# A fitted model's guesses

* amorphous Al–Si–Ti–O (17.4 at.% Al, 10.1 at.% Si, 8.7 at.% Ti and 63.8 at.% O): ML-r²SCAN (remark: a learned potential made the glass) static relative permittivity εr 9.1